formula	symmetry	case	method	remark	result
RbSrAs	P-62m	-	ML-r2SCAN+rVV10 and r2SCAN	-	largest shear piezoelectric modulus d 6.8 pC/N
LaCu2 on Ge(111)	-	-	ML-r2SCAN with HSE06 band edges	this method failed a lab check	E_F − E_v at the interface 0.26 eV
Ru2P3O10	P21/m	-	ML-HSE06, on the structure from r2SCAN+U, of the electrons alone, at long wavelengths	-	real part of the refractive index 2.01
Li6WN4	P42/nmc	at 300 K	ML-DFT-r2SCAN	-	off-diagonal contribution to lattice thermal conductivity in percent 5.5